P6<sub>3</sub>/mmc Ti<sub>2</sub>AlC(0001) on top of Pnma bismuth sulfide (100) | ML-r2SCAN+rVV10 (remark: this method failed a lab check) | W<sub>sep</sub> 3.67 J/m^2
Fm-3m barium sulfide (100) on top of I-4 CZTS(100) | ML-r2SCAN+rVV10 (remark: this method failed a lab check) | W<sub>sep</sub> 0.40 J/m^2
Pm-3m KHgF<sub>3</sub>(110) on top of Fm-3m copper(111) | ML-r2SCAN+rVV10 (remark: this method failed a lab check) | W<sub>sep</sub> 1.48 J/m^2
Cmcm tantalum monoboride (010) on top of C2/m arsenic telluride (001) | ML-r2SCAN+rVV10 (remark: this method failed a lab check) | W<sub>sep</sub> 3.51 J/m^2
I4/mmm Na4OI2(001) on Fd-3m MgAl2O4(100) | ML-r2SCAN+rVV10 (remark: this method failed a lab check) | W<sub>sep</sub> 0.69 J/m^2
P-42<sub>1</sub>c tetrapalladium sulfide (110) on top of P4/nmm bismuth oxyfluoride (001) | ML-r2SCAN+rVV10 (remark: this method failed a lab check) | W<sub>sep</sub> 0.87 J/m^2
P4/nmm tin monoxide (001) on top of P4mm barium titanate (110) | ML-r2SCAN+rVV10 (remark: this method failed a lab check) | W<sub>sep</sub> 0.42 J/m^2
Pnma PdGe(111) on Pna21 CdP2(100) | ML-r2SCAN+rVV10 (remark: this method failed a lab check) | W<sub>sep</sub> 1.26 J/m^2
Pnma nickel monosilicide (001) on top of I4/mmm hafnium dihydride (101) | ML-r2SCAN+rVV10 (remark: this method failed a lab check) | W<sub>sep</sub> 2.69 J/m^2
C2/m CuAl(11-2) on top of Fd-3m lanthanum hafnate (110) | ML-r2SCAN+rVV10 (remark: this method failed a lab check) | W<sub>sep</sub> 1.01 J/m^2
Fm-3m neodymium monotelluride (100) on top of Fm-3m cesium fluoride (100) | ML-r2SCAN+rVV10 (remark: this method failed a lab check) | W<sub>sep</sub> 0.43 J/m^2
Cmc21 K2Se3(110) on C2/c GdNbO4(010) | ML-r2SCAN+rVV10 (remark: this method failed a lab check) | W<sub>sep</sub> 0.38 J/m^2
F-43m indium arsenide (111)A on top of P6<sub>3</sub>mc zinc oxide (0001)B, coincidence cell 2 | ML-r2SCAN+rVV10 (remark: this method failed a lab check) | W<sub>sep</sub> 2.16 J/m^2
Fm-3m titanium nitride (100) on top of Cmcm titanium disilicide (021) | ML-r2SCAN+rVV10 (remark: this method failed a lab check) | W<sub>sep</sub> 1.39 J/m^2
Fd-3m SrPd<sub>2</sub>(111) on top of P-6m2 niobium nitride (10-11) | ML-r2SCAN+rVV10 (remark: this method failed a lab check) | W<sub>sep</sub> 2.62 J/m^2
Pn-3m SiC<sub>2</sub>N<sub>4</sub>(110) on top of F-43m cadmium telluride (110) | ML-r2SCAN+rVV10 (remark: this method failed a lab check) | W<sub>sep</sub> 0.32 J/m^2